Surrogate-model predictions

{"formula": "periclase (MgO)", "case": "pair made of a Fe dopant on a Mg site and a Ga dopant on a Mg site", "xc": "ML-predicted HSE06", "binding energy of the complex for Fermi level at the valence band maximum (positive if bound) [eV]": -0.76}
{"formula": "argutite (GeO2)", "case": "pair made of a C dopant on an O site and a Ga dopant on a Ge site", "xc": "surrogate HSE06", "binding energy of the complex for C_{O}′′ + Ga_{Ge}′ → (C_{O}-Ga_{Ge})′′′ (positive if bound) [eV]": -1.08}
{"formula": "cubic CaF2", "case": "pair made of a C dopant on a F site and a Te dopant on a F site", "xc": "estimated HSE06", "binding energy of the complex for C_{F}^••••• + Te_{F}^• → (C_{F}-Te_{F})^•••••• (positive if bound) [eV]": 1.06}
{"formula": "h-BN", "case": "pair made of a C dopant on a B site and a Mn dopant on a B site", "xc": "ML-HSE06", "binding energy of the complex for C_{B}′ + Mn_{B}′ → (C_{B}-Mn_{B})′′ (positive if bound) [eV]": 0.8}
{"formula": "low quartz (SiO2)", "case": "pair made of an O vacancy and interstitial K", "xc": "surrogate HSE06", "binding energy of the complex for V_{O}^•• + K_{i}^• → (V_{O}-K_{i})^••• (positive if bound) [eV]": -1.18}
{"formula": "diamond cubic Si", "sg": "Fd-3m", "case": "pair made of a substitutional Ag atom and a substitutional Ag atom", "xc": "estimated HSE06", "binding energy of the complex for neutral defects (positive if bound) [eV]": 1.71}
{"formula": "ZrSiO4", "sg": "I41/amd", "case": "Ni on Zr's site next to interstitial Cl", "xc": "estimated HSE06", "binding energy of the complex for Ni_{Zr}′ + Cl_{i}^• → (Ni_{Zr}-Cl_{i})^× (positive if bound) [eV]": 1.9}
{"formula": "diamond-cubic Ge", "sg": "Fd-3m", "case": "B on Ge's site next to Sb on Ge's site", "xc": "estimated HSE06", "binding energy of the complex for neutral defects (positive if bound) [eV]": 1.09}
{"formula": "β-Si3N4", "case": "pair made of a Li dopant on a Si site and a P dopant on a Si site", "xc": "ML-HSE06", "binding energy of the complex for Li_{Si}′ + P_{Si}^• → (Li_{Si}-P_{Si})^× (positive if bound) [eV]": 1.31}
{"formula": "cubic Y2O3", "sg": "Ia-3", "case": "pair made of a Zr dopant on an Y site and interstitial Cu", "xc": "estimated HSE06", "binding energy of the complex for Zr_{Y}^× + Cu_{i}′ → (Zr_{Y}-Cu_{i})′ (positive if bound) [eV]": 0.52}
{"formula": "monoclinic ZrO2", "case": "pair made of interstitial H and a native Zr interstitial", "xc": "surrogate HSE06", "binding energy of the complex for neutral defects (positive if bound) [eV]": 2.61}
{"formula": "wurtzite GaN", "sg": "P63mc", "case": "pair made of a C dopant on a N site and a Hf dopant on a Ga site", "xc": "surrogate HSE06", "binding energy of the complex for C_{N}′ + Hf_{Ga}^• → (C_{N}-Hf_{Ga})^× (positive if bound) [eV]": 0.5}